Estimates, from a fitted model

Columns: ML-estimated band gap [electron volts]; ML-estimated melting temperature [kelvins]; ML-estimated highest zone-center phonon frequency [cm⁻¹]
Zn0.3Ga0.7As0.7S0.3 is 1.80, 1400, 330
Cu3Nd8O15 is 1.78, 2100, 550
SnS0.24O1.76 is 2.91, 1700, 720
Ba2SmInO5 is 3.78, 2000, 650
Zn0.982Cr2.006Al0.0036Mg0.0004O4 is 3.02, 2400, 680
Cd2.94Ca0.06As2O8 is 3.66, 1400, 910
Tl0.9Rb0.1SnI3 is 1.96, 570, 120
Gd4GaSb0.96As0.04S9 is 2.31, 1500, 390
H6S2I20N2F12 is 1.84, 340, 1500
PtAlO4 is 2.14, 1700, 800
Cr3Ti6Nd6Cs2O31 is 2.43, 1700, 960
Li3SbSe0.3S2.7 is 2.38, 950, 430
Cs1.2K0.8TiAg2S4 is 2.35, 1200, 420
Ba6Tl3Sn4S16 is 2.40, 1200, 370
BaAgAsSe3 is 1.78, 990, 250
YCsS2 is 3.89, 1900, 280
BaCuP2S7 is 2.69, 1000, 600
Sr0.98Ba0.02S is 4.28, 2500, 210
Al0.06Cs2Ga1.94S5 is 3.16, 1000, 470
AgIn2ZnSbS6 is 2.06, 1100, 370
Cu1.728Zn0.192O0.78N0.3 (Pn-3m) is 1.72, 1300, 740
Be0.98Ni0.02O is 7.66, 2400, 930
V4CaRb2O12 is 2.87, 1200, 990
SnFe2S3 (Cmcm) is 0.43, 1200, 370